Ba₄Al₂Ga₂Se₅S₅ (Pnma) was studied in ML-r2SCAN+rVV10, where its effective hole mass equals 2.29 m_0. Within ML-r2SCAN+rVV10, Ba₂TeS₄ (P2₁/m) is found to have a formation energy of -1.43 eV atom⁻¹. melt-quenched amorphous indium-tellurium-selenium (16 at.% In, 25 at.% Te and 59 at.% Se) was studied in ML-r2SCAN with HSE06's shift (remark: a learned potential made the glass; this method failed a lab check), where its estimated E_Tauc equals 0.95 eV. Within ML-r2SCAN with HSE06's shift, melt-quenched amorphous gallium-germanium-selenium (32 at.% Ga, 37 at.% Ge and 31 at.% Se) (remark: a learned potential made the glass; this method failed a lab check) is found to have an estimated E_Tauc of 0.85 eV. Within ML-r²SCAN, PtCu₂Au₂ (010) (Cmmm) is found to have a surface energy γ of 1.05 J/m^2. Ac₂CaO₄ (I4/mmm) was studied in ML-r²SCAN, where its formation energy equals -3.38 eV atom⁻¹. LiTa₃O₈(110) on scandium arsenide (100) was studied in ML-r2SCAN+rVV10 (remark: this method failed a lab check), where its work per unit area to separate the interface into two free surfaces equals 0.84 J/m^2. The (001) surface of La3IrGe3 (Imm2) was studied in an ML model of the study of adsorption in HSE06 (starting from r2SCAN's structures), where its S adsorption energy (HSE06) equals -2.41 eV. Within ML-HSE06 + SOC, the interface of Si₁₋ₓGeₓ (x = 0.09375) with AlₓGa₁₋ₓAs (x = 0.125) (substrate: Si₀.₈₇₅Ge₀.₁₂₅(001)) (remark: this method failed a lab check) is found to have a conduction-band edge of the second layer above that of the first layer of 0.42 eV. the strontium(101̄1)/OsAl₂(110) interface, lattice match 3 was studied in ML-r2SCAN+rVV10 with HSE06 band edges (remark: this method failed a lab check), where its Ec − EF at the interface equals 0.85 eV. crystalline aluminum deposited on amorphous zirconia, with 4.5 O/nm² at the interface was studied in ML-r²SCAN (remark: a learned potential made the glass), where its rigid work of separation equals 3.33 J/m^2. Within ML-r2SCAN+U, CdSnMoO6 (P42nm) is found to have an effective hole mass of 2.26 m_0. Within ML-r2SCAN and r2SCAN+rVV10, C₁₄H₁₃Cl₂NO₄ (P1̄) is found to have a static dielectric constant of 4.03. Within ML-r2SCAN+rVV10, amorphous Si48Te30S22 (remark: a learned potential made the glass) is found to have a formation energy E_f of -0.13 eV atom⁻¹. Within ML-r²SCAN, TlTaF₆ (R3̄m) is found to have an estimated Eg of 5.59 eV. B on N's site in Ca3N2 (C2/m) (in the growth that favours it most) was studied in ML-r2SCAN with HSE06 band edges (remark: further charges may be stable), where its formation energy with the Fermi level at midgap equals 3.22 eV.